Surrogate-model predictions

{"compound": "Fm-3m ScSe(100) on Im-3m Ta(110)", "method": "ML-predicted r²SCAN+rVV10", "work of separation [J/m²]": 2.32}
{"compound": "RbDyO₂(0001) on Ba₃Nb₂O₈(0001)", "method": "ML-predicted r²SCAN+rVV10", "work of separation [J/m²]": 0.74}